Calculated results with some random noise added

{"compound": "monoclinic hafnium oxide", "system": "nearest-neighbor Si_Hf–Zr_Hf pair", "method": "approximate HSE06", "transition level above valence band (0/-1) [eV]": 5.03}